Neural-network predictions for known or invented materials (not calculations)

At the ML-r2SCAN meta-GGA level, a dilute Ta solute in body-centered tetragonal In shows a heat of solution ΔH_sol from the pure element of 1.89 eV.